# Surrogate-model predictions for materials that may not exist

tetragonal MnNb2Ni3W6(103) slab (space group I4/mmm, no. 139) / ML-r2SCAN / surface formation energy: 3.06 J/m^2
tetragonal Pb3O4 (lead tetroxide) (space group P4_2/mbc, no. 135), interstitial H (H_i) / an ML model of the study of a defect (r²SCAN, against HSE06's band edges, with one trapped carrier's self-interaction removed) (remark: further charges may be stable) / ΔEf of the defect at midgap under optimal growth conditions for its formation: 0.46 eV
trigonal Hf2Rh3In (space group P-3m1, no. 164) / ML-r2SCAN / shear modulus μ: 38.0 GPa
tetragonal GdSiBr (space group I4/mcm, no. 140) / ML-r²SCAN+rVV10 / bulk modulus B0: 40.1 GPa
Fm-3m LiF(100) deposited on P2/c YTaO4(001) / ML-r²SCAN+rVV10 with HSE06 band edges / valence-band offset (film minus the substrate): -2.10 eV
AgZn2AlS4 (space group I-42m), at 300 K / ML-r2SCAN / isotopically pure κph: 4.4 W/(m K)
orthorhombic AcAl3Cu4BiRh (space group Cmm2, no. 35) / ML-r2SCAN / plasma energy ħω_p: 3.81 eV
crystalline MoTiC2 on amorphous HfSiO4 / ML-r2SCAN (remark: a learned potential made the glass; this method failed a lab check) / WF_eff: 4.55 eV
TaB2 on 4H-SiC(000-1) / ML-r2SCAN / specific interfacial energy: 1.29 J/m^2
SrSb2O6 (space group Cmcm) / ML-r2SCAN / isotopically pure average lattice thermal conductivity at 300 K (r2SCAN, BTE): 8.0 W/(m K)
La2Mg10Zn9Ir2Au8 (space group P1) / ML-r2SCAN / ρ(300 K): 37.6 micro-ohm cm
rhombohedral Mg2TiRh3(10-14) slab (space group R3, no. 146) / ML-r2SCAN / energy of adsorption of H2O (r²SCAN meta-GGA): -0.87 eV
orthorhombic BiF3 (bismuth fluoride) (space group Cmcm, no. 63) / ML-r2SCAN / optical dielectric constant: 3.41
amorphous gallium-arsenic-tellurium (15 at.% Ga, 33 at.% As and 52 at.% Te) / ML-r²SCAN+D3 (remark: a learned potential made the glass) / energy of formation: -0.02 eV per atom
cubic Cu (copper) (space group Im-3m, no. 229), dilute Si solute / ML-r2SCAN / E_sol relative to the pure solute element: -0.16 eV
rhombohedral NiMg(CO3)2 (space group R-3, no. 148) / ML-HSE06 / predicted band gap: 5.38 eV
BaTi5O11 (space group P21/c) / ML-r²SCANh / predicted band gap: 4.10 eV
orthorhombic Sr4La2Te3S4 (space group Pmna, no. 53), temperature: 300 K / ML-r²SCAN+rVV10 / isotopically pure κph: 2.60 W/(m K)
tetragonal CsCd2Ge2(103) slab (space group I4/mmm, no. 139) / ML-r2SCAN / work function Φ: 3.35 eV
orthorhombic Sr3Ge2O7 (space group Ccce, no. 68) / ML-r2SCAN / electronic dielectric permittivity εel (r2SCAN meta-GGA): 3.83
monoclinic Al4Y2Ga5 (space group P2/m, no. 10) / ML-r2SCAN / shear modulus μ: 43.4 GPa
Ta on AlGaAs2(001) / ML-r2SCAN / specific interfacial energy: 0.53 J/m^2
orthorhombic Sb3AsS6(110) slab (space group Pmc2_1, no. 26) / ML-r2SCAN / ionization energy: 5.99 eV
rhombohedral Y3BiO6(10-11) slab (space group R-3m, no. 166) / ML-r2SCAN / ionization energy: 4.69 eV